orthorhombic Sr5FeCo5F27 [No. 42] | ML-r2SCAN+U | hole effective mass 33 m0